crystal & symmetry & functional & remark & estimated band gap [eV] \\
\hline
ErZn3N3 & P-6m2 & ML-DFT (r2SCAN) & 4f levels left out & 0.72 \\
Y18TaSn3P6S12 & I4/m & ML-DFT (PBEsol) & - & 0.00 \\